Machine-learning estimates, not calculations

Within estimated r2SCAN, the 0 state of C(i) in θ-Al2O3 is found to have a migration barrier of 1.31 eV.
The Hf_Ga-V_Ga pair in the +2 charge state in GaSb (zinc-blende) was studied in ML-estimated r2SCAN, where its diffusion barrier equals 1.83 eV.
Interstitial Sb, q = +1 in ZnTe (zinc-blende) was studied in estimated r2SCAN, where its energy barrier for diffusion (excluding formation) equals 0.65 eV.
The 0 state of the As interstitial in SiC (4H) was studied in ML-estimated r2SCAN, where its long-range migration barrier equals 1.67 eV.